Surrogate-model predictions

- Pm-3m ZrRh3(100) on Im-3m Na(100): estimated r2SCAN+rVV10 work of separation 1.57 J/m²
- Zr5Te6(11-20) (P-3m1)/FeCo(110) (Pm-3m) interface: estimated r2SCAN+rVV10 work of separation 2.76 J/m²
- In(110) (I4/mmm)/Cs(100) (Im-3m) interface: estimated r2SCAN+rVV10 work of separation 0.92 J/m²
- Fm-3m Au(110) on Fm-3m MgO(100): estimated r2SCAN+rVV10 (remark: this method failed a lab check: work of separation) work of separation 0.81 J/m²
- SiO2(100) (I-42d)/Y2Ti2O7(110) (Fd-3m) interface: estimated r2SCAN+rVV10 work of separation 1.87 J/m²
- F-43m GaSb(110) on Fm-3m SrCl2(111): estimated r2SCAN+rVV10 work of separation 0.25 J/m²
- CaZrO3(010) (Pnma)/TbN(100) (Fm-3m) interface: estimated r2SCAN+rVV10 work of separation 1.66 J/m²
- NiB(010) (Cmcm)/Hf2Si(001) (I4/mcm) interface: estimated r2SCAN+rVV10 work of separation 4.63 J/m²
- Hf2S(10-12) (P63/mmc)/NaF(100) (Fm-3m) interface: estimated r2SCAN+rVV10 (remark: this method failed a lab check: work of separation) work of separation 0.95 J/m²
- Co2FeAl(110) (Fm-3m)/Ir2Si(100) (Pnma) interface: estimated r2SCAN+rVV10 work of separation 3.98 J/m²
- Fm-3m LaTe(100) on I4/mmm TiGa3(112): estimated r2SCAN+rVV10 work of separation 1.34 J/m²
- Li(110) on top of ZrSiO4(100) (zircon structure): estimated r2SCAN+rVV10 (remark: this method failed a lab check: a work of adhesion's change between two substrates) work of separation 1.25 J/m²
- Zr(0001) (P63/mmc)/ZrN(100) (Fm-3m) interface: estimated r2SCAN+rVV10 work of separation 2.97 J/m²
- SiTe2(01-11) (P-3m1)/NbN(100) (Fm-3m) interface: estimated r2SCAN+rVV10 work of separation 1.43 J/m²
- CdO(100) (Fm-3m)/Ba2ZnBi2(010) (Ibam) interface: estimated r2SCAN+rVV10 work of separation 0.87 J/m²
- Dy(0001) (P63/mmc)/KNdS2(10-14) (R-3m) interface: estimated r2SCAN+rVV10 (remark: this method failed a lab check: work of separation) work of separation 1.27 J/m²